We used a machine-learned model to estimate what the named method would give for every value below; these are not calculations or measurements. Some random noise has been added.

ML-predicted r2SCAN | Mg(0001)/rock salt-type MgO(001) with an amount of O equivalent to 1.00 ML between film and substrate (remark: not checked against measurements) | work of separation | about 1.8 J/m2
The entry for the Pd(111)/β-silicon nitride-type Si3N4(10-10) stack with C at an areal density of 7.9 nm^-2 between the layers (remark: this method failed its lab check) records the ML-predicted r2SCAN+rVV10 relaxed work of adhesion as 2.2 J/m2.
For the Rh(111)/corundum-type Al2O3(0001) stack with B at a dose of 1.0e15 cm^-2 between the layers (remark: this method failed a lab check: a work of adhesion's change between two substrates), the work of separation after relaxation expected from ML-predicted r2SCAN+rVV10 is about 1.7 J/m².
System: Fe(110)/O-ended PdCoO2(0001) (delafossite structure) with H impurities at 2.9e14 cm⁻² between film and substrate (remark: this method has passed no lab check, and failed one on pairs that react); functional: ML-predicted r2SCAN+rVV10; relaxed interfacial work of separation: 3.44 J/m2.
Turning to the Ag(111)/rutile-type OsO2(101) interface after the addition of B at an areal density of 10.2 nm^-2 (remark: this method has passed no lab check, and failed one on pairs that react), the ML-predicted r2SCAN+rVV10 interfacial work of separation amounts to about 1.2 J/m2.
For an interface holding 9.0e14 atoms/cm² of Cl between Ag(001) and CdF2(111) (fluorite structure) (remark: this method failed a lab check: a work of adhesion's change between two substrates), the relaxed separation energy per unit area expected from ML-predicted r2SCAN+rVV10 is about 0.39 J/m².
Within the ML-predicted r2SCAN approximation, the work of separation (relaxed separated slabs minus the joined interface, per unit area, with the impurity on its preferred side) for HfO2(-111) (baddeleyite structure) coated with Ru(0001), with B at an areal density of 6.9 nm^-2 at the boundary (remark: not checked against measurements) takes the value about 1.3 J/m2.
The relaxed interfacial work of separation obtained with ML-predicted r2SCAN for the Sn(100)/Nb-ended Nb2AlC(0001) (211 MAX structure) interface after the addition of 9.0 C atoms per square nanometre (remark: not checked against measurements) is 1.57 J/m².
In ML-predicted r2SCAN+rVV10, the film-substrate work of separation (including relaxation, with the impurity remaining on the surface where it is more stable) associated with Ru-ended caesium chloride-type RuSi(111) covered first with N at 0.63 monolayer coverage and then with Cu(111) (remark: this method has passed no lab check, and failed one on pairs that react) is 0.77 J/m².
This section concerns a film of Ga(010) on rutile-type TiO2(110) with a sheet density of 2.6e14 Cl atoms per cm² at the interface (remark: this method failed a lab check: a work of adhesion's change between two substrates), whose relaxed interfacial work of separation in ML-predicted r2SCAN+rVV10 is 1.1 J/m².
Estimated film-substrate work of separation (including relaxation, with the impurity remaining on the surface where it is more stable) for Al(001) bonded to TaSi2(0001) (C40 structure) with 5.1 C atoms per square nanometre in between (remark: not checked against measurements) (ML-predicted r2SCAN): 2.0 J/m².
In the ML-predicted r2SCAN+rVV10 description of the Ta(110)/rock salt-type ZrN(001) stack with N at an areal density of 9.5 nm^-2 between the layers (remark: this method has passed no lab check, and failed one on pairs that react), the work of adhesion (energy per area to part the interface into relaxed surfaces, leaving the impurity where the energy is lower) is 2.6 J/m².
Note that the ML-predicted r2SCAN film-substrate work of separation (including relaxation, with the impurity remaining on the surface where it is more stable) for the Ni(001)/ZrO2(101) (tetragonal zirconia structure) boundary decorated with S impurities at 3.3e14 cm⁻² (remark: not checked against measurements) is about 0.15 J/m2.
In the ML-predicted r2SCAN+rVV10 description of TiAl(101) deposited over 12.7 Mg atoms per square nanometre on rutile-type IrO2(100) (remark: this method has passed no lab check, and failed one on pairs that react), the interfacial work of separation (both surfaces relaxed, impurity retained by the one that binds it more strongly) is 3.0 J/m².
In the case of NiAl(110) on MnP-type NiSi(111) with 5.3 Ti atoms per square nanometre trapped beneath the film (remark: not checked against measurements), the work of adhesion (energy per area to part the interface into relaxed surfaces, leaving the impurity where the energy is lower) from ML-predicted r2SCAN is 2.45 J/m2.
The relaxed work of separation (impurity left on the energetically preferred surface) for a film of Cu(001) on Ta3N5(110) (pseudobrookite structure) with 6.2 S atoms per square nanometre at the interface (remark: not checked against measurements), according to ML-predicted r2SCAN, is about 0.4 J/m2.
The relaxed separation work (lower of the values for leaving the impurity on the film or on the substrate) obtained with ML-predicted r2SCAN+rVV10 for a film of W(110) on Ti-ended Ti5Si3(0001) (Mn5Si3 structure) with an amount of Cr equivalent to 0.40 ML at the interface (remark: this method has passed no lab check, and failed one on pairs that react) is 4.85 J/m2.
